Estimates from a network trained on simulations for possibly hypothetical materials (not simulated directly):

Calculations on B-Ti-W glass (41 at.% Ti and 7 at.% W, balance B) with ML-DFT-r2SCAN (remark: a learned potential made the glass) yield a ρ of 6.00 g/cc.
With an ML model of a dielectric-dependent hybrid with spin–orbit coupling, we obtain for Sr0.5Pb0.5Hf0.25Sn0.75O3/AgTaO3 on PbZr0.25Ti0.75O3(001) (remark: this method failed a lab check) a CBM of the second layer relative to the first layer of -1.03 eV.
With ML-r2SCAN+rVV10, we obtain for a rhombohedral RbSmSe2 (0001)/cubic LaSb (100) junction (remark: this method failed a lab check) an ideal work of separation of 0.22 J/m².
With ML-DFT-r2SCAN, we obtain for Mo2O8SW [P-1, No. 2] a bulk modulus B_0 of 94 GPa.
With ML-DFT-r2SCAN, we obtain for germanium magnesium oxide glass (Ge0.77Mg0.23O1.77) (remark: a learned potential made the glass) a dielectric constant κ (static) of 7.8.
Calculations on Na2O7Sb4 [I4mm, No. 107] (temperature: 300) with ML-DFT-r2SCAN yield a Tr(κ_L)/3 of the isotopically pure material at 300 K (BTE, r2SCAN functional) of 1.26 W m-1 K-1.
Calculations on amorphous As21Sb10Ga5Sc64 with ML-DFT-HSE06 (remark: a learned potential made the glass) yield an estimated E_g excluding tail states of 2.80 eV.
With ML-PBEsol with spin–orbit coupling, we obtain for Cr2Os3S3Si15Te2 [I-4m2, No. 119] a room-temperature resistivity of 72 μΩ cm.